Estimates, from a fitted model

# ML-estimated fundamental gap [electron-volts]; ML-estimated thermal conductivity [W m⁻¹ K⁻¹]; ML-estimated Debye temperature [K]; ML-estimated enthalpy of formation [eV atom⁻¹]; ML-estimated volume per atom [Å³]
Si0.97H0.03 = 1.14 38 581 -0.04 20
Ba2.82Sr0.18Ta2O8 = 4.46 1.5 319 -3.3 15.7
AgAl(Te2O5)2 = 3.56 1.2 277 -1.4 14.9
AgHgSeCl (#55) = 2.13 0.34 114 -0.44 26
Cs2NaAlCl6 = 7.09 0.69 204 -2.2 28
NiFeSe1.98S0.02 = 0.38 3.6 251 -0.39 17.1
Ba2V3Se5O18 = 2.38 1.3 305 -1.9 14.7
Rb4Ag7.2Cu1.8Sb4S12 = 1.81 0.25 170 -0.51 25